Estimated by a model fitted to DFT

Compound & Method & Remark & Work of separation (WoS) [J m⁻²] \\
\hline
film of hexagonal Ru (10$\bar{1}$0) on antiperovskite K$_3$AuO (110) & ML-predicted r2SCAN+rVV10 & this method failed a lab check: work of separation & 1.85 \\